# Learned estimates of DFT results for possibly hypothetical materials

compound & functional & remark & n-type Schottky barrier height [eV] \\
\hline
ZrS$_2$ monolayer/Co(0001) & ML-r2SCAN+rVV10 with HSE06 band edges & this method failed a lab check & 0.41 \\
α-In$_2$Se$_3$ monolayer (octahedral In down)/In(101) & ML-r2SCAN+rVV10 with HSE06 band edges & this method failed a lab check & -0.55 \\
HfSe$_2$ monolayer/TiN(100) & ML-r2SCAN+rVV10 with HSE06 band edges & this method failed a lab check & 0.14 \\
WS$_2$ monolayer/As(01$\bar{1}$2) & ML-r2SCAN+rVV10 with HSE06 band edges & this method failed a lab check & 0.65 \\